Approximate values from a learned model for materials that may not exist.

[ML-r2SCAN] Ir (Fm-3m, #225), In at infinite dilution: solution energy E_sol (elemental solute reference) = 0.5 eV
[an ML model of a dielectric-dependent hybrid + spin-orbit coupling] β-Ga₂O₃/β-(AlₓGa₁₋ₓ)₂O₃ (x = 0.625) heterojunction grown on β-Al₁.₅Ga₀.₅O₃(010) (remark: this method failed a lab check): band offset CBM(second layer) − CBM(first layer) = 1.4 eV
[ML-r²SCAN+rVV10] amorphous antimony-selenium (34 at.% Sb and 66 at.% Se) (remark: a learned potential made the glass): material density = 5.1 g cm⁻³
[ML-r2SCAN] Ba4B6O13 (I-43m), temperature: 300: average lattice thermal conductivity κL at room temperature without isotope scattering (Boltzmann transport equation, r2SCAN) = 1.4 W m-1 K-1
[ML-r²SCAN+rVV10 with HSE06 band edges] AgInGeTe4 (I-4), Pt on Ag's site, in the growth that favours it most (remark: further charges may be stable): formation energy with the Fermi level at midgap = 1.6 eV
[ML-r2SCAN] Ca₂₄La₈YIn₈C₃ (P4/mmm, #123): resistivity ρ at 300 K = 126 uOhm cm
[ML-HSE06] La₃SbP₂ (Immm, #71): estimated E_gap = 0.0 eV
[ML-HSE06] HfAl2Ga3Sn2BO15 (C2/m), (100) surface, from the bulk band edges: ionization potential = 8.4 eV
[ML-HSE06] ordered CdTe₀.₅Se₀.₅ (Cm, #8), Teᵢ (remark: further charges may be stable): acceptor level (0/−) above Ev = 1.5 eV
[ML-HSE06 + spin-orbit coupling] Al0.5625Ga0.4375As0.625Sb0.375/GaAs0.4375Sb0.5625 on AlSb(001) (remark: this method failed a lab check): band offset VBM(first layer) − VBM(second layer) = -0.3 eV
[ML-r2SCAN] a-Si₂₉.₅Y₉.₃O₃₈N₂₃.₃ (remark: a learned potential made the glass): ΔE_form = -2.3 eV/atom
[ML-r2SCAN] Zn4Fe8CoNi3Sb3C (Pm): E_f = 0.0 eV/atom
[ML-r²SCAN+U, with HSE06's ε∞] Ba7V2Sb4O6 (P-1): static dielectric constant ε0 = 16
[ML-r2SCAN] Au (Fm-3m), dilute W solute: solution energy E_sol (elemental solute reference) = 2.4 eV
[ML-r2SCAN] Ti₅Ge (Cmmm, #65): estimated E_gap = 0.0 eV
[ML-r2SCAN] V₄AuN₂As (P-6m2, #187): plasma frequency = 2.6 eV
[ML-r2SCAN] ZnTa₂O₆ (C2, #5): average linear thermal expansion coefficient at room temperature = 5 ×10⁻⁶ K⁻¹
[ML-r2SCAN] Rb₂CrO₄ (Pnma, #62), (210) face, from the bulk band edges: ionization potential = 6.8 eV
[ML-r2SCAN] Hf impurity in Co at T = 500 K: grain boundary segregation free energy = -0.8 eV
[ML-r2SCAN] Li₃VO₄ (Pmn2₁, #31): effective mass of electrons = 15 m₀
[ML-r2SCAN] BaTaSbO₆ (P-31c, #163): hole mass = 3.2 m₀
[ML-HSE06 + spin-orbit coupling] In0.4375Ga0.5625P/GaAs0.25P0.75 on GaAs(110) (remark: this method failed a lab check): band offset VBM(first layer) − VBM(second layer) = -0.2 eV
[ML-r²SCAN+rVV10] rhombohedral InGaZnO₄ (11-20) with a rhombohedral GeTe (11-20) overlayer (remark: this method failed a lab check): ideal work of separation = 0.8 J/m2
[ML-r2SCAN] Y₂Ti₂N₃ (C2/m, #12), neutral Va(N), N-rich conditions: formation enthalpy = 4.4 eV
[ML-r²SCAN+rVV10] Ag₂Zn₃SiAs₄ (I4₁/a, #88): estimated E_gap = 0.1 eV
[ML-r²SCAN+rVV10] Au(001) on Ti2N(111) (anti-rutile structure) (remark: this method failed a lab check): ideal work of separation = 2.9 J/m2
[ML-r²SCAN+rVV10 with HSE06 band edges] tetragonal InGaSb₂ (001) [zincblende (100)] grown on Bi₁₂SnO₂₀ (100) [I23]: band offset VBM(film) − VBM(substrate) = 2.8 eV
[ML-r2SCAN] Rh₂Si (P-62m, #189): average linear thermal expansion coefficient at room temperature = 9 ×10⁻⁶ K⁻¹
[ML-r2SCAN] GdIn₂Sn (Fm-3m, #225): E_f = -0.4 eV/atom
[ML-r²SCAN+rVV10] a-SiC₃₂.₃₃₃ (mass density 3.450 g cm⁻³) (remark: a learned potential made the glass): Young's modulus = 723 GPa
[ML-r2SCAN] K impurity in Pd at T = 850 K: grain boundary segregation free energy = -0.9 eV
[an ML model of a learned potential] a-Si₁₉.₃Al₁₈.₉Y₁.₂O₄₄.₉N₁₅.₈: mass density ρm = 2.8 g cm⁻³